Surrogate-model predictions

Q: What does ML-HSE06 give for a complex of the Cd-on-Hf substitution and Co at an interstitial site at nearest-neighbour separation in monoclinic HfO2?
A: The pair binding energy (Cd_Hf(-2) + Co_i(-1) → Cd_Hf–Co_i(-3)) is 0.21 eV.

Task: estimate the ML-estimated HSE06 result for the O_C-Pd_C pair in 3C-SiC [F-43m].
Answer: fixed-charge binding energy for O_C(+2) + Pd_C(+1) → O_C–Pd_C(+3) -0.43 eV

Q: What does ML-r2SCAN give for the B interstitial, q = +1 in α-quartz SiO2?
A: The activation energy for migration is 1.5 eV.